Approximate values: calculated results with some random noise added.

For C on O's site next to interstitial F in monoclinic HfO2 (P21/c) (remark: C_O–F_i(+5) can rearrange into a lower defect; C_O–F_i(+5) may not be converged; C_O–F_i can rearrange into a lower defect; the host may rearrange around C_O(+6); C_O(+6) may not be converged; F_i can rearrange into a lower defect), approximate r²SCAN gives the binding energy (positive if they attract) (C_O(+6) + F_i(-1) → C_O–F_i(+5)) as 1.43 eV.
Next is the germanium–germanium complex (Ge_Al–Ge_Al) in aluminum nitride (remark: the host may rearrange around Ge_Al–Ge_Al(-2)), where approximate HSE puts the binding energy (positive if they attract) (Ge_Al(-1) + Ge_Al(-1) → Ge_Al–Ge_Al(-2)) at about 0.4 eV.
Modelling the sodium–sodium complex (Na_Mg–Na_Mg) in magnesium oxide with approximate PBE0, one finds that the binding energy (positive if they attract) (Na_Mg(-1) + Na_Mg(0) → Na_Mg–Na_Mg(-1)) is 0.7 eV.
The binding energy (positive if they attract) (Mg_Hf(-2) + Cu_i(-1) → Mg_Hf–Cu_i(-3)) that approximate r²SCAN assigns to Mg on Hf's site next to interstitial Cu in monoclinic HfO2 (P21/c) is about 0.4 eV.
For the nitrogen–germanium complex (N_O–Ge_Si) in quartz (silica) (P3221), we find the approximate r²SCAN binding energy (positive if they attract) (Ge_Si(0) + N_O(0) → Ge_Si–N_O(0)) to be about -0.04 eV.
For the antimony–boron complex (Sb_Ge–B_Ge) in germanium, approximate HSE gives the binding energy (positive if they attract) (Fermi level at the conduction band's bottom) as about 0.4 eV.
In this work, the binding energy (positive if they attract) (Fermi level at the conduction band's bottom) for the gallium–carbon complex (Ga_Al–C_N) in aluminum nitride at the approximate HSE level is 0.59 eV.
The binding energy (positive if they attract) (Fermi level at mid-gap) for the silicon–fluorine complex (Si_Al–F_O) in rhombohedral lanthanum aluminate (R-3c), according to approximate HSE, is 0.01 eV.
Approximate r²SCAN | the vacancy–oxygen complex (V_N–O_N) in h-boron nitride (remark: O_N–v_N can rearrange into a lower defect) | binding energy (positive if they attract) (O_N(+1) + v_N(+1) → O_N–v_N(+2)) | -1.27 eV
Applied to the vacancy–oxygen complex (V_N–O_N) in gallium nitride, approximate HSE gives the binding energy (positive if they attract) (Fermi level at the conduction band's bottom) as 0.75 eV.
At the approximate HSE level, the binding energy (positive if they attract) (Ga_Si(-1) + v_Si(-2) → Ga_Si–v_Si(-3)) for the vacancy–gallium complex (V_Si–Ga_Si) in 4H-silicon carbide (P63mc) (remark: Ga_Si–v_Si can rearrange into a lower defect; v_Si can rearrange into a lower defect) is -0.8 eV.
When the tantalum–silicon complex (Ta_Hf–Si_Hf) in HZO (Pc, ordered alloy) is treated with approximate HSE, the binding energy (positive if they attract) (Si_Hf(-1) + Ta_Hf(0) → Si_Hf–Ta_Hf(-1)) is 0.68 eV.
